Machine-learning estimates, not calculations

Within surrogate r²SCAN+rVV10, Ag(111) (Fm-3m) deposited on Cs2S3(010) (Cmc21) (remark: this method failed a lab check: work of separation) is found to have a work of interfacial separation of 0.38 J/m2.
LuIr2(110) (Fd-3m) deposited on IrF3(01-12) (R-3c) was studied in surrogate r²SCAN+rVV10 (remark: this method failed a lab check: work of separation), where its work of interfacial separation equals 2.82 J/m2.
AgScSe2(0001) (P-3m1) deposited on Cu2CdSiSe4(010) (Pmn21) was studied in surrogate r²SCAN+rVV10, where its work of interfacial separation equals 0.75 J/m2.
Within surrogate r²SCAN+rVV10, P4/mmm FePd(101) on Pm-3m SrHg(110) is found to have a work of interfacial separation of 2.23 J/m2.
VN(100) (Fm-3m) deposited on KBr(100) (Fm-3m) was studied in surrogate r²SCAN+rVV10 (remark: this method failed a lab check: work of separation), where its work of interfacial separation equals 0.35 J/m2.
Within surrogate r²SCAN+rVV10, Fm-3m Pt(100) on P-6m2 ZrTe(11-20) is found to have a work of interfacial separation of 3.55 J/m2.
MoTe2(001) (P21/m) deposited on CsS(101) (Immm) was studied in surrogate r²SCAN+rVV10 (remark: this method failed a lab check: work of separation), where its work of interfacial separation equals 0.26 J/m2.
F-43m CuI(100) on C2/c Li3TaO4(001) was studied in surrogate r²SCAN+rVV10, where its work of interfacial separation equals 0.52 J/m2.